Surrogate-model predictions

| Formula | Symmetry | System | Functional | Migration barrier [eV] |
|---|---|---|---|---|
| SiC | P63mc | Ru migration by the interstitial mechanism, 4H, charge +3 | ML-estimated r2SCAN | 2.86 |